Machine-learning estimates for known or invented materials

| Crystal | Symmetry | Functional | Result |
|---|---|---|---|
| Ir2BGa(112) slab | I4/mmm, No. 139 | an ML model of the study of adsorption in HSE06 (starting from r²SCAN's structures) | DFT-HSE06 adsorption energy of atomic hydrogen -0.64 eV |
| LaBi3O6(11-20) slab | R-3, No. 148 | ML-r2SCAN | specific surface energy 0.27 J/m2 |
| Lu2TeO6 | P321 | ML-HSE06 | estimated electronic band gap 5.02 eV |
| Mg3Ni2In | Fd-3m, No. 227 | ML-r2SCAN | ρ(300 K) 13.1 μΩ cm |